Crystal; Symmetry; Case; Functional; Remark; Result
PdCoO2–Ga2AsSb(001) interface; -; -; ML-r²SCAN; -; interface energy -2.1 J/m²
bilayer Nb2NiSe6; -; -; ML-r2SCAN+rVV10; this method failed a lab check; work of separation 0.35 J/m²
Na2MnGe2S6; Cc, monoclinic; neutral sulfur vacancy, S-rich; ML-r2SCAN+rVV10; -; formation energy 1.6 eV
CuNbO3; R3c; O vacancy; ML-r2SCAN with HSE06 band edges; further charges may be stable; transition level above valence band (0/-1) 1.3 eV
Cr2AlC(0001)/LiRhO2(0001); -; -; ML-r2SCAN+rVV10 with HSE06 band edges; this method failed a lab check; electron barrier 1.8 eV
C18H8N4O2; C2/m, monoclinic; -; ML-r²SCAN; -; electron effective mass 3 m_e
SrIr; R-3m, rhombohedral; (01-12) surface; ML-r²SCAN; -; work function 2.7 eV
Ti13V2P2O5; P-31c, trigonal; (11-22) surface; ML-r²SCAN; -; work function 3.6 eV
amorphous Si–Sr–O–N (37.1 at.% Si, 2 at.% Sr, 30.5 at.% O and 30.5 at.% N); -; -; ML-r2SCAN+rVV10; a learned potential made the glass; density 2.8 g/cm³
ordered Sn0.5Ge0.5MoO4; C2/m, monoclinic; -; ML-r2SCAN+U and HSE06; -; static dielectric constant 27
amorphous AlTeS (atomic ratio Al:Te:S = 9:54:37); -; -; ML-r2SCAN+rVV10; a learned potential made the glass; Young's modulus 20 GPa
amorphous Hf12.5Ti9.8Al8.4W3O66.3; -; -; ML-r2SCAN+rVV10; a learned potential made the glass; Young's modulus 126 GPa